| Formula | Theory | Work of adhesion W_adh for rigid separation [J/m^2] |
|---|---|---|
| copper(110) contact to ML phosphorene | ML-r2SCAN+rVV10 | 1.67 |
| monolayer phosphorene on Re(0001) | ML-r2SCAN+rVV10 | 3.81 |
| monolayer SnS on Ni(100) | ML-r2SCAN+rVV10 | 2.76 |
| zirconium carbide (100) contact to ML tin disulfide | ML-r2SCAN+rVV10 | 0.92 |